Surrogate-model predictions

ML-HSE06 gives Si on the P site beside an O atom occupying a P site in cubic InP (space group F-43m) a binding energy, neutral complex from neutral partners of 1.56 eV.